Estimates for ideal, clean interfaces

| formula | method | remark | work of separation [J/m²] |
|---|---|---|---|
| R-3m Cs2O(10-14) on P4/nmm LaOF(001) | ML-predicted r2SCAN+rVV10 | - | 1.12 |
| cubic cobalt disilicide (110) grown on orthorhombic scandium(III) sulfide (001) | ML-predicted r2SCAN+rVV10 | this method failed a lab check: work of separation | 1.55 |
| hexagonal lanthanum(0001) grown on α-Ti2Se(100) | ML-predicted r2SCAN+rVV10 | - | 2.34 |
| cubic silicon(100) grown on inverse perovskite potassium auride oxide (100) | ML-predicted r2SCAN+rVV10 | - | 1.3 |
| bct indium(001) grown on wurtz-stannite Cu2MgSiSe4(010) | ML-predicted r2SCAN+rVV10 | this method failed a lab check: work of separation | 0.45 |
| CuAu-type NbIr(110) grown on hexagonal titanium(10-11) | ML-predicted r2SCAN+rVV10 | - | 5.38 |
| hexagonal thulium(10-10) grown on cubic YZn(110) | ML-predicted r2SCAN+rVV10 | - | 2.18 |
| Fm-3m Al(111) on C2/m BiSe2(100) | ML-predicted r2SCAN+rVV10 | this method failed a lab check: work of separation | 1.14 |
| Pm-3n V3Si(111) on Fm-3m AcH2(111) | ML-predicted r2SCAN+rVV10 | - | 2.04 |
| orthorhombic PtGeSe(010) grown on cubic NbRuSb(110) | ML-predicted r2SCAN+rVV10 | - | 1.9 |
| cubic PdCu3(100) grown on orthorhombic distrontium germanide (001) | ML-predicted r2SCAN+rVV10 | this method failed a lab check: work of separation | 2.01 |
| trigonal discandium carbide (0001) grown on delafossite PtCoO2(11-20) | ML-predicted r2SCAN+rVV10 | - | 4.32 |